# Surrogate-model predictions for materials that may not exist

We ran ML-DFT-r2SCAN on tantalum oxide trifluoride [Cc] and found that its ρ$_{calc}$ is 6.15 g/cc. We ran ML-DFT-r2SCAN on Cs$_7$NaSi$_8$ [Pa$\bar{3}$] and found that its ρ$_{calc}$ is 3.17 g/cc. We ran ML-DFT-HSE06 on Be$_5$SeS$_4$ [R3m] and found that its ρ$_{calc}$ is 2.84 g/cc. When Sc$_5$Li$_4$Al [P4/mmm] is calculated with ML-DFT-r2SCAN, the ρ$_{calc}$ is 2.24 g/cc. We ran ML-DFT-r2SCAN on CrPdAl2 [Pmma] and found that its ρ$_{calc}$ is 6.14 g/cc. We ran ML-DFT-r2SCAN on CdAl3As3Se [R3m] and found that its ρ$_{calc}$ is 4.23 g/cc. When Ta4InSiC2 [P-6m2] is calculated with ML-DFT-r2SCAN, the ρ$_{calc}$ is 12.7 g/cc. We ran ML-r²SCAN+rVV10 on VAu$_3$ [Pm$\bar{3}$m] and found that its ρ$_{calc}$ is 16.1 g/cc. We ran ML-DFT-r2SCAN on NbPd5Rh4 [C2/m] and found that its ρ$_{calc}$ is 11.9 g/cc. When TbTh [R$\bar{3}$m] is calculated with ML-r²SCAN+D4, the ρ$_{calc}$ is 10.3 g/cc. We ran ML-DFT-r2SCAN on TeS2 [P-1] and found that its ρ$_{calc}$ is 3.61 g/cc. We ran ML-DFT-r2SCAN on Ni$_2$Ti$_5$Sn$_2$ [P4/nbm] and found that its ρ$_{calc}$ is 6.54 g/cc. We ran ML-DFT-r2SCAN on MoSi [P213] and found that its ρ$_{calc}$ is 7.29 g/cc. When C3Sc2PbP8 [P-6m2] is calculated with ML-DFT-r2SCAN, the ρ$_{calc}$ is 3.73 g/cc. We ran ML-DFT-r2SCAN on YScAgGa [P$\bar{3}$1m] and found that its ρ$_{calc}$ is 6.03 g/cc. When Y$_3$PdIn$_5$O$_{14}$ [P321] is calculated with ML-DFT-r2SCAN, the ρ$_{calc}$ is 6.43 g/cc.